Surrogate-model predictions

We ran ML-predicted r²SCAN+rVV10 on Pbam Ru5Si3(010) on I4/mmm Sr3Ti2O7(001) (remark: this method failed a lab check: work of separation) and found that its interfacial work of separation is 1.82 J/m2.
We ran ML-predicted r²SCAN+rVV10 on Pm-3m Fe4N(110) on R-3m B13C2(01-12) and found that its interfacial work of separation is 4.97 J/m2.
When potassium (110) deposited on sodium tantalate (120) (orthorhombic perovskite type) is calculated with ML-predicted r²SCAN+rVV10 (remark: this method failed a lab check: a work of adhesion's change between two substrates), the interfacial work of separation is 0.78 J/m2.
When Fm-3m aluminum (110) on a Fm-3m lithium hydride (100) substrate is calculated with ML-predicted r²SCAN+rVV10 (remark: this method failed a lab check: work of separation), the interfacial work of separation is 0.46 J/m2.
When Fd-3m ZrW2 (111) on a P-3m1 platinum ditelluride (0001) substrate is calculated with ML-predicted r²SCAN+rVV10, the interfacial work of separation is 2.61 J/m2.
When F-43m cadmium telluride (100) on a Pnnm platinum dioxide (110) substrate is calculated with ML-predicted r²SCAN+rVV10, the interfacial work of separation is 1.7 J/m2.
We ran ML-predicted r²SCAN+rVV10 on Pm-3m TiRe (111) on an Im-3m sodium (111) substrate and found that its interfacial work of separation is 1.61 J/m2.
When Fd-3m LuIr2 (110) on a Pnma Ru2Si (100) substrate is calculated with ML-predicted r²SCAN+rVV10, the interfacial work of separation is 5.08 J/m2.
We ran ML-predicted r²SCAN+rVV10 on Pnma SrRuO3(010) on P41212 MgAs4(100) (remark: this method failed a lab check: work of separation) and found that its interfacial work of separation is 1.45 J/m2.
We ran ML-predicted r²SCAN+rVV10 on I4/mcm Zr2Si(001) on P4/mmm NbRu(101) and found that its interfacial work of separation is 4.1 J/m2.
When P6/mmm CoSn (10-10) on a R-3 magnesium titanate (01-12) substrate is calculated with ML-predicted r²SCAN+rVV10 (remark: this method failed a lab check: work of separation), the interfacial work of separation is 1.36 J/m2.
We ran ML-predicted r²SCAN+rVV10 on P4/mbm yttrium tetraboride (100) on a F-43m gallium arsenide (111)B substrate (remark: this method failed a lab check: work of separation) and found that its interfacial work of separation is 2.38 J/m2.